{"formula": "IrV3Ti2", "sg": "R-3m", "xc": "ML-DFT (r2SCAN)", "optical reflectivity R at 650 nm [%]": 67}